Learned estimates of DFT results for possibly hypothetical materials (not calculations)

With ML-r2SCAN+rVV10, we obtain for amorphous Si26.1Li5.3P3.9O64.7 (remark: a learned potential made the glass) an elastic modulus of 63 GPa.

With ML-r2SCAN+rVV10, we obtain for amorphous NbGeS (atomic ratio Nb:Ge:S = 22:18:60) (remark: a learned potential made the glass) an elastic modulus of 33.6 GPa.

With ML-r2SCAN+rVV10, we obtain for amorphous Si–La–O–N (21.6 at.% Si, 19.2 at.% La, 33.8 at.% O and 25.5 at.% N) (remark: a learned potential made the glass) an elastic modulus of 99 GPa.

Calculations on amorphous Sb82Hf18 oxynitride with 52% N with ML-r2SCAN+rVV10 (remark: a learned potential made the glass) yield an elastic modulus of 73 GPa.

With ML-r2SCAN+rVV10, we obtain for amorphous Si60Ca29P11 oxide (remark: a learned potential made the glass) an elastic modulus of 63 GPa.

Calculations on amorphous B52Zr45Al3 oxynitride with 50% N with ML-r2SCAN+rVV10 (remark: a learned potential made the glass) yield an elastic modulus of 120 GPa.

With ML-r2SCAN+rVV10, we obtain for amorphous BN:H (85 at.% B, 5 at.% N and 10 at.% H, mass density 2.498 g cm⁻³) (remark: a learned potential made the glass) an elastic modulus of 395 GPa.

With ML-r2SCAN+rVV10, we obtain for amorphous Al28.6Li11.9Te3.5O55.9 (remark: a learned potential made the glass) an elastic modulus of 115 GPa.

Calculations on amorphous SbTeS (atomic ratio Sb:Te:S = 17:65:18) with ML-r2SCAN+rVV10 (remark: a learned potential made the glass) yield an elastic modulus of 19.9 GPa.

With ML-r2SCAN+rVV10, we obtain for amorphous Zn22.7Ga14.4Si4.4In2.2O56.3 (remark: a learned potential made the glass) an elastic modulus of 94 GPa.

Calculations on amorphous CoFeNi (atomic ratio Co:Fe:Ni = 44:44:12) with ML-r²SCAN (remark: a learned potential made the glass; the modulus is about 15% above a fully relaxed glass's) yield an elastic modulus of 156 GPa.

With ML-r2SCAN+rVV10, we obtain for amorphous In24.6Mg8.5W5.4O61.5 (remark: a learned potential made the glass) an elastic modulus of 100 GPa.